Estimates, from a fitted model

For each compound: ML-estimated melting point [kelvins]; ML-estimated maximum zone-centre phonon frequency [cm-1]; ML-estimated bulk modulus [GPa]; ML-estimated ΔH_f [eV/atom]
CdGePdSe2O8 | 950 840 46 -1.2
BiRh2 | 1300 220 160 -0.11
RbPdCl3 | 700 330 19 -1.4
GaH9C3 | 290 3100 8 -0.06
K3LaCl6 | 940 250 17 -2.4
H3LaBr6 | 500 1300 17 -1.3
Sn2SeI2 | 750 160 25 -0.43
KTl0.9Br0.05Cl2.95 | 590 290 16 -1.5
MgPt2 | 1800 260 170 -0.60
cubic CuIn (Fd-3m) | 810 210 80 -0.07
Te3P3N7 | 840 1200 45 0.06
LaInS3 | 1500 340 72 -1.6
Cu2MnSe4Si | 1100 410 71 -0.52
K3SbS3 | 920 330 18 -1.1
Cs13Er3Pd2Br18Cl8 | 830 270 14 -2.0
cubic NbAl (Pm-3m) | 2100 320 150 -0.37